# Neural-network predictions for materials that may not exist (not simulated directly)

1. VRb₂KSe₃S (space group #62): ML-G0W0 with spin-orbit coupling predicted band gap 2.94 eV
2. IrO₂ (110)/1L-BiOI contact: ML-r²SCAN+rVV10 with HSE06 band edges (remark: this method failed a lab check) ΦBn 0.02 eV
3. BaTiO₃/SrHf₀.₂₅Ti₀.₇₅O₃ interface, coherently strained to (001)-oriented SrHf₀.₂₅Ti₀.₇₅O₃: an ML model of a dielectric-dependent hybrid+SOC (remark: this method failed a lab check) barrier height for holes going from BaTiO₃ to SrHf₀.₂₅Ti₀.₇₅O₃ 0.32 eV
4. BaAg2SnS4 (space group P3121), Sn on Ag's site: ML-HSE06 (remark: further charges may be stable) charge-state transition level (+/0) referenced to the VBM 1.63 eV
5. barium tritelluride (space group #113), substitutional I on the Te site: ML-r²SCAN+rVV10 with HSE06 band edges (remark: further charges may be stable) charge-state transition level (+/0) referenced to the VBM 1.05 eV
6. ScMgHfY₅O₁₂ (space group #186), Y antisite on the Sc site: ML-r²SCAN with HSE06 band edges (remark: further charges may be stable) charge-state transition level (0/-) referenced to the VBM 5.27 eV
7. AlTi₃Cu₂ (space group #160): ML-r²SCAN, from the Fermi surface mean plasma energy ħω_p 2.52 eV
8. amorphous La₀.₆Ta₀.₄O₁.₉ in contact with SiGe₃: ML-r²SCAN with hybrid band edges (remark: a learned potential made the glass; this method failed a lab check) barrier height for electrons going from SiGe₃ to La₀.₆Ta₀.₄O₁.₉ 2.35 eV